# Output of a DFT surrogate for possibly hypothetical materials

At the ML-r2SCAN+rVV10 level, monoclinic Na<sub>5</sub>Cu<sub>4</sub>As<sub>3</sub>Br<sub>2</sub>O<sub>8</sub> (#8) shows an average electron effective mass of 0.76 m0.
At the ML model of a dielectric-dependent hybrid with spin–orbit coupling level, the interface of La<sub>0.5</sub>Y<sub>0.5</sub>Al<sub>0.25</sub>Sc<sub>0.75</sub>O<sub>3</sub> with strontium zirconate on BiScO<sub>3</sub>(001) (remark: this method failed a lab check) shows a valence band offset of the first layer with respect to the second layer of 0.58 eV.